Surrogate-model predictions for known or invented materials

1. Pb(111) on B2O3(01−11) (trigonal boria structure): ML-r²SCAN+rVV10 (remark: this method failed a lab check) work of separation 0.22 J/m²
2. In(101) on a B-terminated TiB$_2$(0001) substrate: ML-r²SCAN+rVV10 (remark: this method failed a lab check) work of separation 2.42 J/m²
3. Sn(100) on Mo2C(101) (ζ-Fe2N structure): ML-r²SCAN+rVV10 (remark: this method failed a lab check) work of separation 2.52 J/m²
4. TiN(001) on a B$_2$O$_3$(01$\bar{1}$1) substrate: ML-r²SCAN+rVV10 (remark: this method failed a lab check) work of separation 0.40 J/m²
5. Mg(0001) on a B-terminated ScB$_2$(0001) substrate: ML-r²SCAN+rVV10 (remark: this method failed a lab check) work of separation 3.88 J/m²
6. Sc(0001) on an Al-terminated Ti$_2$AlC(0001) substrate: ML-r²SCAN+rVV10 (remark: this method failed a lab check) work of separation 2.98 J/m²
7. CuPd(110) on a ZrC(001) substrate: ML-r²SCAN+rVV10 (remark: this method failed a lab check) work of separation 2.80 J/m²
8. Ag(001) on a W$_2$C(111) substrate: ML-r²SCAN+rVV10 (remark: this method failed a lab check) work of separation 2.46 J/m²